These calculated values have been blurred a little, so none is exact

approximate hybrid DFT (HSE06) predicts that B on Si's site next to Te on Si's site in diamond cubic Si [Fd-3m] has a binding energy (positive if they attract) (B_Si(-1) + Te_Si(+1) → B_Si–Te_Si(0)) of 0.83 eV.
approximate hybrid DFT (HSE06) predicts that a complex of a Cu-for-Zn substitution and interstitial Li (Cu_Zn–Li_i) in ZnO has a binding energy (positive if they attract) (between neutral defects) of 1.06 eV.
approximate hybrid DFT (HSE06) gives a complex of a Hf-for-Si substitution and the O self-interstitial (Hf_Si–O_i) in alpha-quartz SiO2 a binding energy (positive if they attract) (Fermi level at mid-gap) of 0.8 eV.
approximate hybrid DFT (HSE06) gives a complex of substitutional Mg and substitutional Mg (Mg_C–Mg_C) in cubic diamond (C) (remark: Mg_C–Mg_C(+2) is lower with its parts further apart; Mg_C–Mg_C(+2) may not be converged; a lower state of Mg_C–Mg_C(+2) may be missing) a binding energy (positive if they attract) (Mg_C(+1) + Mg_C(+1) → Mg_C–Mg_C(+2)) of 3.37 eV.
approximate hybrid DFT (HSE06) gives a complex of a Sc-for-Ga substitution and interstitial F (Sc_Ga–F_i) in GaN (remark: Sc_Ga–F_i(+1) can rearrange into a lower defect; Sc_Ga–F_i can rearrange into a lower defect; the host may rearrange around Sc_Ga–F_i(+1); F_i can rearrange into a lower defect) a binding energy (positive if they attract) (Sc_Ga(0) + F_i(+1) → Sc_Ga–F_i(+1)) of 0.47 eV.
approximate hybrid DFT (HSE06) predicts that a complex of a Hf-for-Al substitution and a Zn-for-Al substitution (Hf_Al–Zn_Al) in alpha-Al2O3 has a binding energy (positive if they attract) (Hf_Al(+1) + Zn_Al(+1) → Hf_Al–Zn_Al(+2)) of -0.55 eV.
approximate hybrid DFT (HSE06) predicts that Ga on Si's site next to P on Si's site in 4H-SiC [P63mc] has a binding energy (positive if they attract) (between neutral defects) of 3.92 eV.
approximate hybrid DFT (HSE06) gives a complex of a Sn-for-Ga substitution and interstitial F (Sn_Ga–F_i) in InGaZnO4 [P2/m] (an ordered alloy) (remark: F_i can rearrange into a lower defect) a binding energy (positive if they attract) (Sn_Ga(+1) + F_i(0) → Sn_Ga–F_i(+1)) of 0.44 eV.
approximate hybrid DFT (HSE06) predicts that a complex of a Ca-for-Hf substitution and an Y-for-Hf substitution (Ca_Hf–Y_Hf) in m-HfO2 (remark: the host may rearrange around Ca_Hf–Y_Hf(0); the host may rearrange around Ca_Hf(0)) has a binding energy (positive if they attract) (Ca_Hf(0) + Y_Hf(0) → Ca_Hf–Y_Hf(0)) of -0.04 eV.
approximate hybrid DFT (HSE06) gives a complex of a Be-for-Al substitution and a C-for-N substitution (Be_Al–C_N) in AlN a binding energy (positive if they attract) (Be_Al(0) + C_N(0) → Be_Al–C_N(0)) of 1.26 eV.
approximate hybrid DFT (HSE06) predicts that a complex of a N-for-O substitution and a Sr-for-Hf substitution (N_O–Sr_Hf) in HfZrO4 [Pc] (an ordered alloy) has a binding energy (positive if they attract) (N_O(+3) + Sr_Hf(-2) → N_O–Sr_Hf(+1)) of 1.52 eV.
approximate hybrid DFT (HSE06) gives a complex of a C-for-O substitution and a vacant O site (C_O–Va_O) in beta-Ga2O3 [C2/m] (remark: the host may rearrange around C_O–v_O(+4); the host may rearrange around C_O(+2)) a binding energy (positive if they attract) (C_O(+2) + v_O(+2) → C_O–v_O(+4)) of -0.82 eV.